Predictions of a model fitted to DFT for possibly hypothetical materials (not first-principles results)

With ML-r²SCAN, we obtain for crystalline MnLu on amorphous HfSiO4 with 2 O/nm² between them (remark: a learned potential made the glass) an unrelaxed work of separation of 2.96 J/m2.
Calculations on the largely disordered TiZr–a-ZrO2 interface, interfacial oxygen 7 nm⁻² with ML-r²SCAN (remark: a learned potential made the glass) yield an unrelaxed work of separation of 3.57 J/m2.
With ML-r²SCAN, we obtain for the Nb3Ru–a-ZrO2 interface (remark: a learned potential made the glass) an unrelaxed work of separation of 3.29 J/m2.
With ML-r²SCAN, we obtain for the crystalline Pt3W–a-HfO2 interface, interfacial oxygen 7 nm⁻² (remark: a learned potential made the glass) an unrelaxed work of separation of 2.57 J/m2.
With ML-r²SCAN, we obtain for the crystalline Nb3MoC4–a-Al2O3 interface, interfacial oxygen 2 nm⁻² (remark: a learned potential made the glass) an unrelaxed work of separation of 2.30 J/m2.
Calculations on the crystalline Ti3HfN4–a-ZrO2 interface with ML-r²SCAN (remark: a learned potential made the glass) yield an unrelaxed work of separation of 2.23 J/m2.
With ML-r²SCAN, we obtain for the ScTa–a-Al2O3 interface, interfacial oxygen 7 nm⁻² (remark: a learned potential made the glass) an unrelaxed work of separation of 2.71 J/m2.
With ML-r²SCAN, we obtain for the Cd–a-ZrO2 interface (remark: a learned potential made the glass) an unrelaxed work of separation of 0.42 J/m2.
Calculations on the W3Ru–a-SiO2 interface with ML-r²SCAN (remark: a learned potential made the glass) yield an unrelaxed work of separation of 1.52 J/m2.
Calculations on largely disordered Sr3Ir on amorphous Al2O3 with 7 O/nm² between them with ML-r²SCAN (remark: a learned potential made the glass) yield an unrelaxed work of separation of 2.38 J/m2.
With ML-r²SCAN, we obtain for the Pt3Mg–a-Al2O3 interface (remark: a learned potential made the glass) an unrelaxed work of separation of 1.81 J/m2.
Calculations on the HfCd–a-ZrO2 interface with ML-r²SCAN (remark: a learned potential made the glass) yield an unrelaxed work of separation of 2.24 J/m2.
Calculations on the crystalline HfTi–a-HfO2 interface with ML-r²SCAN (remark: a learned potential made the glass) yield an unrelaxed work of separation of 4.27 J/m2.
With ML-r²SCAN, we obtain for Pt3Y on amorphous SiO2 (remark: a learned potential made the glass) an unrelaxed work of separation of 1.16 J/m2.
Calculations on the Pd3Mg–a-HfO2 interface with ML-r²SCAN (remark: a learned potential made the glass) yield an unrelaxed work of separation of 1.90 J/m2.
Calculations on the Sn3Ti–a-HfO2 interface, interfacial oxygen 7 nm⁻² with ML-r²SCAN (remark: a learned potential made the glass) yield an unrelaxed work of separation of 3.10 J/m2.
With ML-r²SCAN, we obtain for the largely disordered HfGa–a-ZrO2 interface, interfacial oxygen 2 nm⁻² (remark: a learned potential made the glass) an unrelaxed work of separation of 3.91 J/m2.
Calculations on the largely disordered AlRu–a-Al2O3 interface, interfacial oxygen 2 nm⁻² with ML-r²SCAN (remark: a learned potential made the glass) yield an unrelaxed work of separation of 2.58 J/m2.
Calculations on largely disordered Cd3Ca on amorphous HfO2 with 4.5 O/nm² between them with ML-r²SCAN (remark: a learned potential made the glass) yield an unrelaxed work of separation of 3.26 J/m2.
With ML-r²SCAN, we obtain for the largely disordered Sc3V–a-HfO2 interface (remark: a learned potential made the glass) an unrelaxed work of separation of 4.50 J/m2.
With ML-r²SCAN, we obtain for largely disordered MoTl on amorphous Al2O3 (remark: a learned potential made the glass) an unrelaxed work of separation of 0.71 J/m2.
Calculations on the WRu–a-Al2O3 interface with ML-r²SCAN (remark: a learned potential made the glass) yield an unrelaxed work of separation of 2.00 J/m2.
Calculations on the crystalline WC–a-HfSiO4 interface with ML-r²SCAN (remark: a learned potential made the glass) yield an unrelaxed work of separation of 0.84 J/m2.
With ML-r²SCAN, we obtain for the VIn–a-Al2O3 interface (remark: a learned potential made the glass) an unrelaxed work of separation of 0.54 J/m2.